{"formula": "Zn9As2P4O24", "sg": "Ima2", "case": "absolute temperature 300 K", "xc": "ML-r²SCAN", "isotopically pure lattice thermal conductivity [W/(m K)]": 1.40}
{"formula": "KNbSe2", "sg": "R3m", "case": "absolute temperature 300 K", "xc": "ML-r2SCAN+rVV10", "isotopically pure lattice thermal conductivity [W/(m K)]": 7.3}
{"formula": "Zn4Si2O7(OH)2", "sg": "R3m", "xc": "ML-r²SCAN", "mean lattice thermal conductivity with one isotope of each element at 300 K by the Boltzmann equation in r2SCAN [W/(m K)]": 5.2}
{"formula": "Mn3WS6", "sg": "Aea2", "case": "absolute temperature 300 K", "xc": "ML-r2SCAN+U", "isotopically pure lattice thermal conductivity [W/(m K)]": 2.14}
{"formula": "Cu2TiAlSe4", "sg": "I-42m", "case": "at 300 K", "xc": "ML-r²SCAN", "isotopically pure lattice thermal conductivity [W/(m K)]": 4.1}
{"formula": "ordered Al0.5Ga0.5P", "sg": "I-42d", "case": "temperature: 300", "xc": "ML-r2SCAN+rVV10", "mean lattice thermal conductivity with one isotope of each element at 300 K by the Boltzmann equation in r2SCAN [W/(m K)]": 52}
{"formula": "AuCrSe2", "sg": "R3m", "xc": "ML-r2SCAN+D4", "mean lattice thermal conductivity with one isotope of each element at 300 K by the Boltzmann equation in r2SCAN [W/(m K)]": 3.6}
{"formula": "BaZnSb2O5", "sg": "P-1", "case": "temperature: 300", "xc": "ML-r²SCAN", "mean lattice thermal conductivity with one isotope of each element at 300 K by the Boltzmann equation in r2SCAN [W/(m K)]": 1.41}